1. tetragonal CsZn2SnP3 (P42/mmc), (001) surface: ML-r2SCAN surface energy 0.3 J/m²
2. Zr3Cu4Si2 on ZnSe(001): ML-r2SCAN interface energy 0.1 J/m²
3. rhombohedral Co3O4 (cobaltosic oxide) (R-3m), (0001) surface: ML-r²SCAN+U surface energy 0.2 J/m²
4. MgZnO (Mg content 25%)/AlN heterostructure, (0001) orientation, at the in-plane lattice constant of In0.125Ga0.875N: ML-HSE06+SOC (remark: this method failed a lab check) electron barrier from the first layer into the second 1.3 eV
5. hexagonal ScRhIr (P-62m): ML-r2SCAN formation energy -0.8 eV per atom
6. amorphous Te-Ge-Si-Se (35 at.% Ge, 23 at.% Si and 6 at.% Se, balance Te): ML-HSE06 (remark: a learned potential made the glass) predicted gap without tail states 1.5 eV
7. Sb3O2C6 (P6/mmm): ML-r2SCAN phonon-limited resistivity at 300 K 22 μΩ cm
8. monolayer WSi2N4 in contact with Zr (0001): ML-r²SCAN+rVV10 unrelaxed work of separation 0.8 J/m²
9. rhombohedral SnSb2Te4 (R-3m), Te diffusion via vacancies, ion charge: -2, path: the easiest: ML-HSE06 on a learned potential's paths migration barrier 1.0 eV
10. Li3Bi2V3O12 (C2/c), (31-4) surface: ML-r2SCAN ionization energy 6.7 eV
11. Si with an a-P0.7Hf0.3O1.65 overlayer: ML-r²SCAN with hybrid band edges (remark: a learned potential made the glass; this method failed a lab check) electron barrier 3.0 eV
12. In0.0625Al0.75Ga0.1875N/AlN heterostructure, (0001) orientation, at the in-plane lattice constant of In0.1Ga0.9N: ML-HSE06+SOC (remark: this method failed a lab check) hole barrier from the first layer into the second 0.0 eV
13. Al0.625Ga0.375P0.3125Sb0.6875/Al0.4375Ga0.5625As0.25Sb0.75 on Al0.4375Ga0.5625As0.25Sb0.75(001): ML-HSE06+SOC (remark: this method failed a lab check) hole barrier from the first layer into the second -0.1 eV
14. amorphous SiO2/HfO2 with an oxide layer of 50% P and 50% Yb, at 3.6×10¹⁴ cations/cm²: ML-r2SCAN (remark: a learned potential made the glass; this method failed a lab check; the HfO2 is largely crystalline) threshold shift -0.23 V
15. monoclinic Ba2ZnO3 (001) covered by fcc Au (100): ML-r²SCAN+rVV10 with HSE06 band edges (remark: this method failed a lab check) electron barrier 2.4 eV
16. Ba2SnAs4 (I-42d), (312) surface: ML-r2SCAN ionization energy 3.7 eV
17. In0.125Al0.875As0.25Sb0.75/In0.6875Ga0.3125P on InP(001): ML-HSE06+SOC (remark: this method failed a lab check) electron barrier from the first layer into the second -0.5 eV
18. orthorhombic SrScIn2 (Pmma): ML-r2SCAN (remark: without LO-TO splitting) highest zone-center phonon 195 cm⁻¹
19. Ti3Ir on CdZnTe2(001): ML-r²SCAN with HSE06 band edges (remark: this method failed a lab check) electron barrier 0.7 eV
20. amorphous bismuth niobium lanthanum yttrium oxide (Bi0.55Nb0.18La0.14Y0.13O1.68): ML-r²SCAN+rVV10 (remark: a learned potential made the glass) Young's modulus 57 GPa
21. amorphous Zr62Si21Ti11Al6 oxide: ML-r2SCAN (remark: a learned potential made the glass) static dielectric constant 17
22. Y3WO6 (R-3), (11-23) surface: ML-r²SCAN+U ionization energy 3.5 eV
23. cubic Ca2AgAu (Fm-3m): ML-r2SCAN formation energy -0.5 eV per atom
24. monolayer MoSi2N4 in contact with Ta (100): ML-r²SCAN+rVV10 with HSE06 band edges (remark: this method failed a lab check) electron barrier 0.0 eV
25. A15 Nb3Au (111)/orthorhombic perovskite SrRuO3 (100) interface: ML-r²SCAN+rVV10 (remark: this method failed a lab check) work of separation 4.3 J/m²
26. triclinic (VO)2(N2O4)(OH)2·2H2O (P-1): ML-r²SCAN+U+rVV10 (remark: without LO-TO splitting) highest zone-center phonon 3759 cm⁻¹
27. orthorhombic Ba3Sn2Bi3SbPd8 (Fmm2): ML-r2SCAN bulk modulus 70 GPa
28. monolayer PdSe2 in contact with Mg (0001): ML-r²SCAN+rVV10 with HSE06 band edges (remark: this method failed a lab check) electron barrier 0.9 eV
29. cubic Mg3MnSe4 (P-43m): ML-r²SCAN+rVV10 predicted band gap 2.8 eV
30. orthorhombic Y3CoN4 (Immm): ML-r²SCAN+rVV10 predicted band gap 0.0 eV
31. LiSn4S8 (F-43m): ML-r2SCAN shear modulus 20 GPa
32. amorphous Si83La17 oxide: ML-r2SCAN (remark: a learned potential made the glass) formation energy -3.0 eV/atom